Calculated results with some random noise added

formula, symmetry, case, theory, remark, result
4H-SiC, -, Cl on C's site next to P on C's site, approximate HSE06, -, ε(+3/+2) − E_V 1.55 eV
silicon, -, Sb atom occupying a Si site beside Bi replacing a Si atom, approximate HSE06, -, "+1/0 level, VBM-referenced 0.7 eV"
"Hf0.5Zr0.5O2 in hafnia's polar orthorhombic form, with Hf and Zr in alternate (001) planes", -, Mg on Hf's site next to Si on Hf's site, approximate HSE06, the host may rearrange around Mg_Hf–Si_Hf(+1); a lower state of Mg_Hf–Si_Hf(+1) may be missing; the host may rearrange around Mg_Hf–Si_Hf(0), location of ε(+1/0) above the valence band edge 0.74 eV
MgO, Fm-3m, Ga_Mg-V_Mg pair, approximate HSE06, -, E(0/-1) − E_VBM 0.64 eV
polar orthorhombic HfO2, -, complex of Al in place of one Hf atom and Sc on the Hf site, approximate HSE06, the host may rearrange around Al_Hf–Sc_Hf(0), 0/-2 ionization level above the VBM 1.54 eV
cubic Y2O3, Ia-3, F at an O site next to substitutional Zr on the Y sublattice, approximate HSE06, -, ε(+2/+1) above the valence band maximum 4.4 eV
CaF2, Fm-3m, O_F-O_F complex, approximate HSE06, -, ε(+2/+1) above the valence band maximum 2.33 eV
sapphire (Al2O3), -, C_O substitution, approximate HSE06, -, thermodynamic -1/-2 level above the valence band 5.32 eV
wurtzite GaN, -, In at a site normally held by Ga immediately neighbouring the N vacancy, approximate HSE06, -, +2/+1 level relative to the VBM 0.83 eV
m-ZrO2, -, complex of chlorine on the oxygen site and a hydrogen atom at an interstitial site, approximate HSE06, at or just beyond a band edge in HSE06, transition level above valence band (-1/-2) 4.84 eV
bixbyite In2O3, Ia-3, Si_In-O_i complex, approximate HSE06, -, +2/+1 thermodynamic level (from VBM) 0.18 eV
zircon-type ZrSiO4, -, nearest-neighbour pair of the P_Si substitutional defect and N substituting for O, approximate HSE06, -, E(0/-2) − E_VBM 5.96 eV